Rough figures, taken from calculations and perturbed at random.

Note that the approximate HSE06 E_rel of the interface interstitial vs. the main interface site for N replacing Ge or Si at the interface between Si0.75Ge0.25 and the Si(001) substrate (1.69×10¹⁴ per cm²) (remark: another sort of site lies lower; the alloy is an ordered stand-in; a nearly equal site gives another shift) is -0.34 eV.
For O_i at the Si0.75Ge0.25/Si(110) heterointerface (1.19×10¹⁴ per cm²) (remark: the alloy is an ordered stand-in), we find the approximate HSE06 E_rel of the interface interstitial vs. the main interface site to be -0.01 eV.
For the energy for In-site substitution in the In0.5Al0.5As interior with respect to the main interfacial site of Ge in place of Al or In at the interface of In0.5Al0.5As on InP(001) (1.43×10¹⁴ per cm²), approximate r2SCAN yields about 0.00 eV.
Modelling substitutional N on the Ge site at the GaAs/Ge(001) interface (1.55×10¹⁴ per cm²) with approximate r2SCAN, one finds that the energy for Ge-site substitution in the second atomic layer of Ge with respect to the main interfacial site is about 0.1 eV.
Approximate HSE06 puts the energy for Si-site substitution in the Si0.5Ge0.5 interior with respect to the main interfacial site for Mg in place of Ge or Si at the interface of Si0.5Ge0.5 on Ge(001) (1.55×10¹⁴ per cm²) (remark: the alloy is an ordered stand-in) at 0.41 eV.
Evaluating the energy for As-site substitution in the AlAs interior with respect to the main interfacial site for Bi in place of As at the interface of AlAs on GaAs(001) (1.56×10¹⁴ per cm²) with approximate r2SCAN gives about 0.39 eV.
Entry for Be_Al, Be_Ga or Be_In at the In0.5Al0.5P/In0.5Ga0.5P(001) interface (1.55×10¹⁴ per cm²): approximate HSE06 energy difference ΔE (Ga site in the 2nd In0.5Ga0.5P atomic plane minus main interfacial site) = about 0.09 eV.
Using approximate r2SCAN, we find that the energy to move the impurity from the main interface site to the Ga site in the fourth atomic layer of GaAs for Sc in place of Ga or In at the interface of In0.5Ga0.5P on GaAs(001) (1.56×10¹⁴ per cm²) is about 0.3 eV.
The entry for the Si-on-Si0.75Ge0.25(001) heterojunction with S incorporated on an interfacial Ge or Si lattice site (1.66×10¹⁴ per cm²) (remark: the alloy is an ordered stand-in) records the approximate r2SCAN energy for Si-site substitution in the second atomic layer of Si with respect to the main interfacial site as about 0.05 eV.
The approximate HSE06 prediction for the energy to move the impurity from the main interface site to the N site in the fourth atomic layer of GaN of interfacial N-site S in the Al0.25Ga0.75N/GaN(0001) heterostructure (2.85×10¹⁴ per cm²) is 0.03 eV.
In the approximate HSE06 description of Sb replacing Ge or Si at the interface between Si0.5Ge0.5 and the Si(110) substrate (1.19×10¹⁴ per cm²) (remark: the alloy is an ordered stand-in), the E(Ge site, 1st atomic layer of Si0.5Ge0.5) − E(main interface site) is 0.0 eV.
In the approximate r2SCAN description of Na in an interfacial interstitial site of the Ge-on-Si(001) heterostructure (1.69×10¹⁴ per cm²), the interstitial energy in the silicon interior with respect to the main interface site is about 0.3 eV.
The predicted relative energy ΔE at the substitutional Ga site in the third atomic layer of GaAs (main interface site taken as zero) for B in place of Ga or In at the interface of In0.25Ga0.75As on GaAs(001) (1.56×10¹⁴ per cm²), using approximate r2SCAN, is -0.04 eV.
